Surrogate-model predictions

## monoclinic HfO2, complex of one Mg atom in place of a host Hf atom and Mn at a site normally held by Hf at nearest-neighbour separation
surrogate HSE06 results
binding energy of the pair in charge state -5: -1.15 eV